Formula; Space group; Case; Method; Remark; Result
InP/In0.0625Al0.9375As on GaAs(110); -; -; ML-HSE06 with spin–orbit coupling; this method failed a lab check; valence band offset (InP relative to In0.0625Al0.9375As) 0.23 eV
amorphous As42Ge11Se32Te15; -; -; ML-r²SCAN+D3; a learned potential made the glass; per-atom formation energy 0.01 eV atom⁻¹
Zn3Se5SO3; P21/c; Zn migration by the vacancy mechanism, charge: 2, path: the easiest; ML-HSE06 on a learned potential's paths; -; migration energy ΔEm 0.85 eV
BCZr2; Cmcm; -; ML-DFT (r2SCAN); -; predicted bandgap 0.00 eV
a-Cu61Co24Sc15; -; -; ML-DFT (r2SCAN); "a learned potential made the glass; the modulus is about 15% above a fully relaxed glass's"; E-modulus 94 GPa
monoclinic Al2O3(100)/orthorhombic CsS(010) interface; -; -; ML-r²SCAN+rVV10 with HSE06 band edges; -; valence band offset (Al2O3 relative to CsS) -2.97 eV
melt-quenched amorphous 46.2MgO-38.2SiO2-15.6Al2O3 (mol%); -; -; ML-DFT (r2SCAN); a learned potential made the glass; per-atom formation energy -2.98 eV atom⁻¹
largely disordered NiTa on an a-Al2O3 substrate, interfacial oxygen 7 nm⁻²; -; -; ML-DFT (r2SCAN); "a learned potential made the glass; this method failed a lab check"; effective work function of the metal on the dielectric 4.36 eV
Ba2O8Si2Ti; P4bm; F replacing O (FO); ML-r²SCAN with HSE06 band edges; further charges may be stable; acceptor ionization energy (0/−1) 5.61 eV
RhSiZr; P4/nmm; -; ML-DFT (r2SCAN); -; intraband plasma frequency 3.54 eV
MgN8ScTi3V3; R-3m; -; ML-DFT (r2SCAN); -; formation energy from the elements -1.64 eV atom⁻¹
Cd2I2Se; P-3m1; (10-11) facet, from the bulk band edges; ML-r²SCAN+rVV10; -; E_vac − E_VBM 6.16 eV
Ca3LuSb3; Cc; -; ML-r²SCAN+rVV10; -; bulk modulus 45.6 GPa
melt-quenched amorphous As41Ge21Ga12S26; -; -; ML-r²SCAN+D3; a learned potential made the glass; per-atom formation energy -0.16 eV atom⁻¹
Ga4La5N9; Pbcm; temperature: 300 K; ML-DFT (r2SCAN); -; phonon thermal conductivity of the isotopically pure crystal 1.95 W m⁻¹ K⁻¹
CsGa2Sc3Te4; P2/m; (001) facet; ML-r²SCAN+rVV10; -; specific surface energy 0.32 J/m2